Estimates, from a fitted model

Columns: ML-estimated band gap [eV]; ML-estimated melting point [kelvin]; ML-estimated average atomic volume [Å³]; ML-estimated shear modulus [GPa]; ML-estimated energy of formation [eV per atom]
triclinic SeI (P1̄), 1.7, 394, 35.6, 6.0, 0.02
Nb₁.₈₈Tl₃V₀.₁₂CuSe₁₂, 0.8, 888, 26.3, 12.8, -0.47
CsSbSe₁.₉₆S₀.₀₄, 1.6, 838, 35.4, 8.2, -0.76
monoclinic Zr₀.₇₅Te₀.₂₅Cl₄ (P2/c), 3.3, 585, 28.9, 6.8, -1.7
Ti₃Cl₈, 1.8, 763, 23.4, 11.8, -1.8
Te0.08MoSe1.92Cl12, 2.3, 407, 27.1, 6.0, -0.63
NaB₃Ta₂S₁₀, 2.1, 1058, 20.7, 16.6, -0.8
hexagonal ZnO₀.₃₄S₀.₆₆ (P6₃mc), 3.1, 1754, 16.92, 36.2, -1.3
Tl3PtCl5, 1.9, 680, 28.3, 8.1, -0.9
BaCu2Se1.9S0.1, 1.7, 1452, 21.7, 23.3, -1.0
H₂Ir₃S₇, 1.4, 1127, 15.97, 42.9, -0.38
PbSbS2Br, 1.8, 842, 26.3, 15.7, -0.55
PLi₂N₃O₁₁, 4.4, 503, 11.79, 11.4, -1.0
orthorhombic BaGdTlSe₃ (Cmcm), 2.1, 1503, 30.6, 21.0, -1.8
Al₀.₇₈Ga₀.₂₂N, 5.3, 2460, 10.65, 124, -1.4
Sn0.96Mg0.0094Ni0.0006Ge0.03O2, 3.9, 2007, 11.75, 100, -2.0
MgNd0.1Ga1.9Se4, 2.8, 1263, 25.1, 19.1, -1.0
CsSbS₂O₇, 4.7, 747, 16.89, 11.9, -1.6
K₂SiCu₂S₄, 3.0, 1162, 21.6, 18.3, -1.0
Ba₀.₁₈Zn₀.₈₂O, 3.4, 1831, 13.51, 41.8, -2.0
Mg₀.₄₂Ni₀.₅₈TiO₃, 2.7, 1884, 10.24, 87, -2.8
Cr₁.₆Fe₀.₄Se₃, 0.65, 1365, 19.61, 35.0, -0.66
Li₂SrPtS₄, 1.5, 1212, 19.74, 24.8, -1.3
Ca2NaCu3S5 (C2/m), 1.3, 1193, 18.86, 27.2, -1.2